Estimates, from a fitted model

# ML-estimated index of refraction
Tl2ZnS2O14Ag12 = 2.2
Co3Li2Na2O12 = 2.2
CoYbI5 = 2.4
Rb2TeF6 = 1.5
AlZnN2 = 2.2
Cd4NbNaO7 = 2.1
W2Cu2RbNO11 = 2.0
As10Pb6O21 = 2.1
TlCs3Cl6 = 1.7
Al1.6Ga0.4O3 = 1.8
Li2CuMo2Se8 = 3.3
TiCaS3 = 3.1
CoCsI3 = 2.0
Mn0.9604Y0.0196Fe0.01Sn0.97Sc0.04As2O6 = 1.9
Mn0.4Hg0.6Te = 3.8
FeI2O6 = 2.1